Surrogate-model predictions

We ran estimated HSE06 hybrid DFT on Li in an interstitial position paired with a substitutional B impurity at the Hf site (Li_i–B_Hf) in ferroelectric orthorhombic HfO2 (remark: shallow levels aren't counted) and found that its (3+/2+) level's depth below the conduction band minimum is 5.72 eV.
When a substitutional Sb impurity at the Si site paired with a substitutional F impurity at the Si site (Sb_Si–F_Si) in 4H-SiC in P63mc, hexagonal is calculated with ML-estimated HSE06 hybrid DFT (remark: shallow levels aren't counted), the (+/0) level relative to the valence band maximum is 1.74 eV.